Surrogate-model predictions

monoclinic HfO2 in P21/c, Al on Hf's site next to Sr on Hf's site; surrogate HSE06; binding energy (positive if they attract) (Al_Hf(-1) + Sr_Hf(0) → Al_Hf–Sr_Hf(-1)) 1.77 eV
4H-SiC, Al on Si's site next to Sb on C's site; ML-predicted HSE06 (remark: shallow levels aren't counted); E(+2/+1) − E_VBM 0.18 eV
monoclinic ZrO2, C on Zr's site next to interstitial Na; estimated HSE06; binding energy (attraction positive) for C_Zr(+3) + Na_i(+1) → C_Zr–Na_i(+4) 0.51 eV
Hf0.5Zr0.5O2 in hafnia's polar orthorhombic form, with Hf and Zr in alternate (001) planes, Zn-on-Zr substitution adjacent to the Al-on-Zr substitution; ML-estimated HSE06; complex binding energy with E_F at the conduction band's bottom -0.01 eV
α-Al2O3 in R-3c, complex of Fe substituting for Al and Ge at an Al site; ML-HSE06; fixed-charge binding energy for Fe_Al(-2) + Ge_Al(-2) → Fe_Al–Ge_Al(-4) -0.55 eV
low quartz (SiO2), 1NN complex of the Fe interstitial with Cu occupying one Si site; ML-HSE06 (remark: shallow levels aren't counted); transition level for -1/-2 relative to the VBM 5.13 eV
zinc-blende ZnSe, substitutional Li on the Zn sublattice next to a Li_i interstitial; estimated HSE06; binding energy for Li_Zn(-1) + Li_i(+1) → Li_Zn–Li_i(0) 0.61 eV
ZrSiO4 in I41/amd, interstitial Cu diffusion, zircon-type, charge 0; ML-estimated r2SCAN; migration barrier 0.13 eV
wurtzite GaN, single Fe atom replacing Ga directly beside an interstitial Mn atom; ML-estimated HSE06 (remark: shallow levels aren't counted); +1/0 charge-state transition energy above the VBM 2.21 eV
wurtzite AlN in P63mc, magnesium replacing an aluminum atom paired with tin substituting for aluminum; ML-HSE06; binding energy (positive if they attract) (between neutral defects) 4.58 eV
diamond cubic Si in Fd-3m, first-neighbour pair formed by the Mn interstitial and the Ni interstitial; ML-HSE06; reaction energy gain for Mn_i(+1) + Ni_i(0) → Mn_i–Ni_i(+1) 0.32 eV
β-Ga2O3 in C2/m, Ge on Ga's site next to Na on Ga's site; estimated HSE06 (remark: shallow levels aren't counted); ε(0/-1) referenced to the valence band edge 1.03 eV
cubic BN, Ge atom occupying a B site paired with Ni on the B site; ML-predicted HSE06; binding energy of the pair in charge state +1 -0.02 eV
wurtzite ZnO, interstitial Al atom carrying total charge +1; surrogate r2SCAN; migration barrier 1.12 eV
Cu2O, interstitial Ta atoms with charge +3, cuprite; surrogate HSE06; diffusion barrier 0.84 eV